Estimates for ideal, clean interfaces

- TiSi2 (010) (Fddd) on YSi (010) (Cmcm): estimated r2SCAN+rVV10 interfacial work of separation 2.2 J/m^2
- YIr2 (111) (Fd-3m) on Ti (10-11) (P6_3/mmc): estimated r2SCAN+rVV10 interfacial work of separation 4.49 J/m^2
- Si (100) (Fd-3m) on FeSi2 (110) (Cmce): estimated r2SCAN+rVV10 interfacial work of separation 2.24 J/m^2
- CrB (021) (Cmcm) on InF3 (01-12) (R-3c): estimated r2SCAN+rVV10 (remark: this method failed a lab check: work of separation) interfacial work of separation 2.14 J/m^2
- I-42d AgGaTe2(110) on P63/mmc BN(0001): estimated r2SCAN+rVV10 interfacial work of separation 0.24 J/m^2
- HfS2 (0001) (P-3m1) on CaSnO3 (01-12) (R-3): estimated r2SCAN+rVV10 interfacial work of separation 0.4 J/m^2
- Nb3Si (100) (P4_2/n) on Ru (10-11) (P6_3/mmc): estimated r2SCAN+rVV10 interfacial work of separation 5.11 J/m^2
- YbIn (110) (Pm-3m) on Ir3Si (101) (I4/mcm): estimated r2SCAN+rVV10 interfacial work of separation 3.45 J/m^2